- Ti3Al4Zn2O14 (space group Pnma, No. 62): ML-r2SCAN hole eff. mass 4.4 m_e
- K5(SbO4)F2 (space group Amm2): ML-r2SCAN hole eff. mass 7.4 m_e
- Rb4CaPtCl8 (space group P4/mmm): ML-r2SCAN+rVV10 hole eff. mass 8.4 m_e
- Ba6Sr3Zr2P2SeO21 (space group P1): ML-r2SCAN hole eff. mass 6.1 m_e